Crystal  Symmetry  Case  Functional  Activation barrier for hopping [eV]
TeSe3  P2_1/c  vacancy-mediated Se self-diffusion, ion charge: -2, path: the easiest  ML-r2SCAN on a learned potential's paths  0.59
Fe3Ga  Pm-3m  vacancy-mediated Fe self-diffusion, path: the easiest  ML-r2SCAN on a learned potential's paths  1.03
Ba4BeS5  I4  vacancy-mediated S self-diffusion, ion charge: -2, path: the easiest  ML-HSE06 on a learned potential's paths  1.04
Co2P  Pnma  vacancy-mediated Co self-diffusion, path: the easiest  ML-r2SCAN on a learned potential's paths  1.63